{"formula": "YOF", "sg": "#166", "case": "Zr incorporated on the Y sublattice (ZrY)", "xc": "ML-r2SCAN with HSE06 band edges", "remark": "further charges may be stable", "(+/0) defect level above the top of the valence band [eV]": 5.52}
{"formula": "B12SnO20", "sg": "I23", "case": "interstitial H", "xc": "an ML model of the study of a defect (r2SCAN, against HSE06's band edges)", "remark": "further charges may be stable", "formation energy of the defect with the Fermi level at mid-gap, under growth conditions that favour it [eV]": 0.87}
{"formula": "Sc3AuGa3", "sg": "#44", "case": "(211) surface plane", "xc": "ML-r²SCAN", "γ_surf [J m-2]": 1.28}
{"formula": "AlAs1−xPx (x = 0.125)/AlAs1−xPx (x = 0.4375), coherently strained to (001)-oriented AlAs0.8125P0.1875", "xc": "ML-HSE06 with spin–orbit coupling", "remark": "this method failed a lab check", "CBO (AlAs0.5625P0.4375 relative to AlAs0.875P0.125) [eV]": -0.13}